A fitted model's guesses for known or invented materials (not first-principles results).

compound; theory; remark; Young's modulus (Y) [GPa]
non-crystalline Ga₀.₁Te₀.₃₉Se₀.₅₁; ML-r²SCAN+rVV10; a learned potential made the glass; 18.9
non-crystalline Si₀.₃₈Te₀.₃₇Se₀.₂₅; ML-r²SCAN+rVV10; a learned potential made the glass; 17.7
amorphous Cr–Si–Te (29 at.% Cr, 14 at.% Si and 57 at.% Te); ML-r²SCAN+rVV10; a learned potential made the glass; 29.0
amorphous Al42Hf31Zr27 oxide; ML-r²SCAN+rVV10; a learned potential made the glass; 148
non-crystalline Ge₀.₁₆Sb₀.₅₅Se₀.₂₉; ML-r²SCAN+rVV10; a learned potential made the glass; 29.8
non-crystalline Si₀.₆₂Nb₀.₃₈O₂.₁₉; ML-r²SCAN+rVV10; a learned potential made the glass; 58
non-crystalline Si₀.₄₃Al₀.₄₃In₀.₁₄O₁.₇₁₅; ML-r²SCAN+rVV10; a learned potential made the glass; 96
amorphous Ge52As20S28; ML-r²SCAN+rVV10; a learned potential made the glass; 49.1
non-crystalline Ni₀.₄₆N₀.₂₆H₀.₂₈ (2.744 g/cc); ML-r²SCAN+rVV10; a learned potential made the glass; 220
amorphous Nb66Ti27Ta7 oxide; ML-r²SCAN+rVV10; a learned potential made the glass; 80
non-crystalline Si₀.₄₁Ca₀.₄₂Al₀.₁₇O₁.₄₉₅; ML-r²SCAN+rVV10; a learned potential made the glass; 77
non-crystalline Y₀.₇Mg₀.₂₃Al₀.₀₇O₁.₃₈₅; ML-r²SCAN+rVV10; a learned potential made the glass; 114
amorphous Fe54P34Ti8Ni4; ML-r2SCAN; "a learned potential made the glass; the modulus is about 15% above a fully relaxed glass's"; 154
non-crystalline Ta₀.₆₅Hf₀.₁₉Y₀.₁₆O₂.₂₄₅; ML-r²SCAN+rVV10; a learned potential made the glass; 104
amorphous Ti47Si35Ge9Ta9 oxide; ML-r²SCAN+rVV10; a learned potential made the glass; 77
non-crystalline Zr₀.₅₄Ti₀.₃₄P₀.₁₂O₂.₀₆; ML-r²SCAN+rVV10; a learned potential made the glass; 116